Q: What does ML-DFT (r2SCAN) give for La4Ni3Pt intermetallic (space group Pm)?
A: The Poisson's ratio is 0.400.

Q: What does ML-DFT (r2SCAN) give for Si5RhPd4 (space group P4/mmm)?
A: The Poisson's ratio is 0.369.

Q: What does ML-r²SCAN+rVV10 give for CuNbTe4S (space group P2_1/m)?
A: The Poisson's ratio is 0.258.

Task: estimate the ML-DFT (r2SCAN) result for LiPbIO6 (space group P6_322).
Answer: Poisson's ratio 0.284